Machine-learning estimates for real and hypothetical materials.

Calculations on Co and Mg on each other's sites in Mg3Co3In4 [Im-3m] (charge: 0) with ML-DFT-r2SCAN yield a formation energy of a pair of neighbouring anti-site defects of 1.21 eV.
Calculations on Al and Cu on each other's sites in Cu5Al3 [Cmmm] (charge: 0) with ML-DFT-r2SCAN yield a formation energy of a pair of neighbouring anti-site defects of 0.23 eV.
Calculations on Y/Ca site exchange in CaY2S4 [Pnma, No. 62] (charge: 0) with ML-DFT-r2SCAN yield a formation energy of a pair of neighbouring anti-site defects of 0.58 eV.
With ML-DFT-r2SCAN, we obtain for Rh/Al site exchange in Y2ScRh4Al [Cmmm, No. 65] (charge: 0) a formation energy of a pair of neighbouring anti-site defects of 2.17 eV.
With ML-DFT-r2SCAN, we obtain for Zn/Te site exchange in zinc telluride (charge: 0) a formation energy of a pair of neighbouring anti-site defects of 6.27 eV.
With ML-DFT-r2SCAN, we obtain for Ga/Fe site exchange in Ge3FeGa2O [Fd-3m, No. 227] (charge: 0) a formation energy of a pair of neighbouring anti-site defects of 1.18 eV.
With ML-DFT-r2SCAN, we obtain for Sb/Ga site exchange in Y2Sc2Ga5Sb5Rh [Pmmm, No. 47] (charge: 0) a formation energy of a pair of neighbouring anti-site defects of 0.62 eV.
With ML-DFT-r2SCAN, we obtain for Rh/Sn site exchange in LaRhSn [I41md, No. 109] (charge: 0) a formation energy of a pair of neighbouring anti-site defects of 1.47 eV.
Calculations on Ge/Ti site exchange in Rh2TiGe [Fm-3m, No. 225] (charge: 0) with ML-DFT-r2SCAN yield a formation energy of a pair of neighbouring anti-site defects of 0.74 eV.
Calculations on Au/Zr site exchange in Sr3Au8Zr3 [Pnnm, No. 58] (charge: 0) with ML-DFT-r2SCAN yield a formation energy of a pair of neighbouring anti-site defects of 1.46 eV.
Calculations on Nb/O site exchange in SrNbHg6WO9 [P42/mmc, No. 131] (charge: 0) with ML-r2SCAN+U yield a formation energy of a pair of neighbouring anti-site defects of 8.56 eV.
With ML-DFT-r2SCAN, we obtain for Y and Ge on each other's sites in Y3Ge7 [Cmmm] (charge: 0) a formation energy of a pair of neighbouring anti-site defects of 2.24 eV.
Calculations on Cu/Ga site exchange in copper gallium oxide [P63/mmc, No. 194] (charge: 0) with ML-DFT-r2SCAN yield a formation energy of a pair of neighbouring anti-site defects of 2.90 eV.
With ML-DFT-r2SCAN, we obtain for Sb/Sr site exchange in SbSr3Zn [P21/c, No. 14] (charge: 0) a formation energy of a pair of neighbouring anti-site defects of 3.25 eV.
With ML-DFT-r2SCAN, we obtain for Pd/Mg site exchange in LaMgPd [P-62m, No. 189] (charge: 0) a formation energy of a pair of neighbouring anti-site defects of 1.04 eV.
Calculations on Ag/N site exchange in silver sodium nitrite [Fdd2, No. 43] (charge: 0) with ML-DFT-r2SCAN yield a formation energy of a pair of neighbouring anti-site defects of 2.06 eV.
With ML-DFT-r2SCAN, we obtain for Sn and Mn on each other's sites in MgMnSn [Pnma] (charge: 0) a formation energy of a pair of neighbouring anti-site defects of 1.43 eV.
Calculations on Eu and Sr on each other's sites in Sr2EuO4 [Pbam] (charge: 0) with ML-DFT-r2SCAN yield a formation energy of a pair of neighbouring anti-site defects of 0.92 eV.
Calculations on Li/Na site exchange in NaLi4Ac [Im-3m, No. 229] (charge: 0) with ML-DFT-r2SCAN yield a formation energy of a pair of neighbouring anti-site defects of 0.01 eV.
With ML-DFT-r2SCAN, we obtain for Pd/Y site exchange in Y5IrPd4 [P4/mmm, No. 123] (charge: 0) a formation energy of a pair of neighbouring anti-site defects of 2.78 eV.
Calculations on C/N site exchange in Ca3Mg7CN8 [I-42d, No. 122] (charge: 0) with ML-DFT-r2SCAN yield a formation energy of a pair of neighbouring anti-site defects of 1.47 eV.
With ML-DFT-r2SCAN, we obtain for Zn/Si site exchange in zinc silicate [Pnma, No. 62] (charge: 0) a formation energy of a pair of neighbouring anti-site defects of 3.67 eV.
With ML-DFT-r2SCAN, we obtain for Au/Tl site exchange in SmLaAuTl [F-43m, No. 216] (charge: 0) a formation energy of a pair of neighbouring anti-site defects of 0.08 eV.
With ML-DFT-r2SCAN, we obtain for Sc/Y site exchange in ScYO3 [Ibca, No. 73] (charge: 0) a formation energy of a pair of neighbouring anti-site defects of -0.13 eV.
With ML-DFT-r2SCAN, we obtain for Ni and Zn on each other's sites in Hf7ZrZn12Ni4 [Pmm2] (charge: 0) a formation energy of a pair of neighbouring anti-site defects of 0.18 eV.
Calculations on Ni/N site exchange in nickel pernitride [C2/c, No. 15] (charge: 0) with ML-DFT-r2SCAN yield a formation energy of a pair of neighbouring anti-site defects of 3.83 eV.
With ML-DFT-r2SCAN, we obtain for B/Ga site exchange in Ga7BP8 [F-43m, No. 216] (charge: 0) a formation energy of a pair of neighbouring anti-site defects of 0.13 eV.
Calculations on K/Na site exchange in KNaSe [P4/nmm, No. 129] (charge: 0) with ML-DFT-r2SCAN yield a formation energy of a pair of neighbouring anti-site defects of 0.95 eV.
With ML-DFT-r2SCAN, we obtain for In/Y site exchange in Y6Mg18Al3Zn8In [C2, No. 5] (charge: 0) a formation energy of a pair of neighbouring anti-site defects of 1.27 eV.
With ML-DFT-r2SCAN, we obtain for Si and Ru on each other's sites in ZrRuSi [P-62m] (charge: 0) a formation energy of a pair of neighbouring anti-site defects of 2.38 eV.
Calculations on Y/Cu site exchange in Ca3Y3Ho2Mg2Ga20Cu10 [P-43m, No. 215] (charge: 0) with ML-DFT-r2SCAN yield a formation energy of a pair of neighbouring anti-site defects of 2.22 eV.
Calculations on Si and Sn on each other's sites in SnSi [F-43m] (charge: 0) with ML-DFT-r2SCAN yield a formation energy of a pair of neighbouring anti-site defects of -0.02 eV.